* BiSc2F3 [Cmcm]: ML-r2SCAN+rVV10 enthalpy of formation -3.07 eV/atom